Estimated by a model fitted to DFT

{"formula": "wurtzite BeO", "case": "B(Be)–C(O) center", "xc": "estimated HSE06 hybrid DFT", "pairing energy for Fermi energy at mid-gap (energy cost of separating the pair) [eV]": 3.38}
{"formula": "Cu2O", "sg": "Pn-3m", "case": "Cl on O's site next to Cl on O's site", "xc": "surrogate HSE06 hybrid DFT", "remark": "shallow levels aren't counted", "transition level ε(0/-2) measured from the VBM [eV]": 1.69}
{"formula": "cubic GaSb", "case": "Hf(Ga)–W(Ga) center", "xc": "surrogate HSE06 hybrid DFT", "remark": "shallow levels aren't counted", "transition level ε(+2/+1) measured from the VBM [eV]": 0.31}
{"formula": "zinc-blende Si0.5Ge0.5", "case": "Sc(Ge)–Li(i) center, ordered alloy", "xc": "ML-HSE06 hybrid DFT", "pairing energy for neutral defects (energy cost of separating the pair) [eV]": 1.67}
{"formula": "β-Ga2O3", "sg": "C2/m", "case": "Cd on Ga's site next to Li on Ga's site", "xc": "estimated HSE06 hybrid DFT", "remark": "shallow levels aren't counted", "transition level ε(0/-1) measured from the VBM [eV]": 1.58}
{"formula": "beta-N4Si3", "case": "C(i)–H(i) center", "xc": "estimated HSE06 hybrid DFT", "remark": "shallow levels aren't counted", "transition level ε(-1/-3) measured from the VBM [eV]": 5.32}
{"formula": "ZrO2", "sg": "P42/nmc", "case": "B migration by the interstitial mechanism, tetragonal, charge +1", "xc": "ML-estimated r2SCAN meta-GGA", "migration barrier [eV]": 1.27}
{"formula": "diamond cubic Si", "sg": "#227", "case": "C(i)–Cr(i) center", "xc": "ML-HSE06 hybrid DFT", "pairing energy for Fermi energy at mid-gap (energy cost of separating the pair) [eV]": 1.64}
{"formula": "Al2O3", "sg": "#12", "case": "vacancy-mediated Cu diffusion on the Al sublattice, θ-phase, net charge -5", "xc": "ML-estimated r2SCAN meta-GGA", "migration barrier [eV]": 2.05}
{"formula": "CaF2", "sg": "Fm-3m", "case": "In migration by the interstitial mechanism, fluorite-type, charge +1", "xc": "ML-HSE06 hybrid DFT", "migration barrier [eV]": 1.1}
{"formula": "zinc-blende AsGa", "sg": "#216", "case": "Li(Ga)–N(i) center", "xc": "ML-HSE06 hybrid DFT", "remark": "shallow levels aren't counted", "transition level ε(0/-1) measured from the VBM [eV]": 0.19}
{"formula": "2H-MoS2", "case": "O(S)–N(i) center", "xc": "ML-estimated HSE06 hybrid DFT", "pairing energy for O(S)^{0} + N(i)^{0} -> (O(S)–N(i))^{0} (energy cost of separating the pair) [eV]": 0.5}
{"formula": "GaN", "sg": "#186", "case": "vacancy-mediated Ta diffusion on the Ga sublattice, wurtzite, singly negative", "xc": "surrogate r2SCAN meta-GGA", "migration barrier [eV]": 2.72}
{"formula": "Ge-I", "case": "Pd(Ge)–Be(i) center", "xc": "ML-estimated HSE06 hybrid DFT", "pairing energy for Fermi energy at the conduction band edge (energy cost of separating the pair) [eV]": 1.09}
{"formula": "GaP", "sg": "#216", "case": "Mo hopping between interstitial positions, zinc-blende, net charge 0", "xc": "ML-r2SCAN meta-GGA", "migration barrier [eV]": 1.33}
{"formula": "CdTe", "sg": "#216", "case": "Mo hopping between interstitial positions, zinc-blende, singly positive", "xc": "ML-predicted r2SCAN meta-GGA", "migration barrier [eV]": 0.75}
{"formula": "rutile SnO2", "sg": "P42/mnm", "case": "As on O's site next to a vacancy of Sn", "xc": "ML-predicted HSE06 hybrid DFT", "remark": "shallow levels aren't counted", "transition level ε(+5/+4) measured from the VBM [eV]": 0.35}
{"formula": "C", "sg": "Fd-3m", "case": "Zn migration by the vacancy mechanism, diamond-cubic, on C's site, paired with a vacancy of C, charge -2", "xc": "estimated HSE06 hybrid DFT", "migration barrier [eV]": 8.18}
{"formula": "wurtzite OZn", "sg": "#186", "case": "Li(Zn)–Sb(Zn) center", "xc": "ML-HSE06 hybrid DFT", "pairing energy for Fermi energy at mid-gap (energy cost of separating the pair) [eV]": 1.52}
{"formula": "tetragonal GeO2", "case": "P(O)–Sc(Ge) center", "xc": "ML-HSE06 hybrid DFT", "remark": "shallow levels aren't counted", "transition level ε(+2/0) measured from the VBM [eV]": 1.85}
{"formula": "anatase O2Ti", "case": "H(i)–Mn(i) center", "xc": "ML-estimated HSE06 hybrid DFT", "remark": "shallow levels aren't counted", "transition level ε(+2/+1) measured from the VBM [eV]": 3.21}
{"formula": "baddeleyite-type HfO2", "case": "Ni(Hf)–Y(Hf) center", "xc": "ML-HSE06 hybrid DFT", "pairing energy for Ni(Hf)^{+1} + Y(Hf)^{+1} -> (Ni(Hf)–Y(Hf))^{+2} (energy cost of separating the pair) [eV]": 0.58}
{"formula": "HfZrO4", "sg": "Pc", "case": "F on O's site next to Si on Hf's site, an ordered alloy", "xc": "ML-predicted HSE06 hybrid DFT", "pairing energy for Fermi energy at mid-gap (energy cost of separating the pair) [eV]": 0.54}
{"formula": "hexagonal La2O3", "sg": "#164", "case": "Be(La)–Y(La) center", "xc": "surrogate HSE06 hybrid DFT", "remark": "shallow levels aren't counted", "transition level ε(+1/-1) measured from the VBM [eV]": 1.1}
{"formula": "O3Y2", "sg": "#206", "case": "vacancy-mediated Hf diffusion on the Y sublattice, bixbyite, doubly negative", "xc": "surrogate r2SCAN meta-GGA", "migration barrier [eV]": 2.88}
{"formula": "rock-salt MgO", "case": "Al(Mg)–La(Mg) center", "xc": "estimated HSE06 hybrid DFT", "pairing energy for Fermi energy at the conduction band edge (energy cost of separating the pair) [eV]": 0.16}
{"formula": "zinc-blende SZn", "case": "Nb(Zn)–Zn(i) center", "xc": "ML-estimated HSE06 hybrid DFT", "remark": "shallow levels aren't counted", "transition level ε(0/-1) measured down from the CBM [eV]": 0.36}
{"formula": "3C-CSi", "case": "Ga(Si)–v(C) center", "xc": "estimated HSE06 hybrid DFT", "pairing energy for Ga(Si)^{-1} + v(C)^{+1} -> (Ga(Si)–v(C))^{0} (energy cost of separating the pair) [eV]": 1.44}
{"formula": "bixbyite In2O3", "sg": "#206", "case": "S(O)–v(O) center", "xc": "estimated HSE06 hybrid DFT", "remark": "shallow levels aren't counted", "transition level ε(+8/+4) measured from the VBM [eV]": 0.23}
{"formula": "2H-WS2", "sg": "P63/mmc", "case": "As on W's site next to Si on W's site", "xc": "ML-predicted HSE06 hybrid DFT", "pairing energy for As(W)^{-1} + Si(W)^{-1} -> (As(W)–Si(W))^{-2} (energy cost of separating the pair) [eV]": -0.32}
{"formula": "InGaZnO4", "sg": "P2/m", "case": "Li on In's site next to Sb on Ga's site, an ordered alloy", "xc": "estimated HSE06 hybrid DFT", "remark": "shallow levels aren't counted", "transition level ε(+1/0) measured from the VBM [eV]": 0.53}
{"formula": "zinc-blende AlAs", "case": "Si(Al)–K(i) center", "xc": "surrogate HSE06 hybrid DFT", "remark": "shallow levels aren't counted", "transition level ε(+2/0) measured from the VBM [eV]": 1.88}